# ML estimates for real and hypothetical materials

ML-r²SCAN+U and HSE06 run on PtNaAsO4 (P63/mmc, #194) finished: integrated IR intensity (strongest peak) = 1933 km/mol
ML-r²SCAN and HSE06 run on Cd2CuSe2I (P3m1, #156) finished: integrated IR intensity (strongest peak) = 259 km/mol
ML-r2SCAN meta-GGA run on Nb2MgSr3O9 (P-3m1, #164) finished: integrated IR intensity (strongest peak) = 3937 km/mol
ML-r2SCAN meta-GGA run on SnK2BaF8 (P2/m, #10) finished: integrated IR intensity (strongest peak) = 366 km/mol
ML-r²SCAN+U+rVV10 and HSE06 run on Ag5V4Sb3F24 (P3, #143) finished: integrated IR intensity (strongest peak) = 2151 km/mol
ML-r2SCAN meta-GGA run on Al2Cu2SeTe3 (C2, #5) finished: integrated IR intensity (strongest peak) = 459 km/mol
ML-r²SCAN+U and HSE06 run on KTlS2H2 (I4/m, #87) finished: integrated IR intensity (strongest peak) = 705 km/mol
ML-r²SCAN and HSE06 run on Dy6SeS2O18 (P1, #1) finished: integrated IR intensity (strongest peak) = 2366 km/mol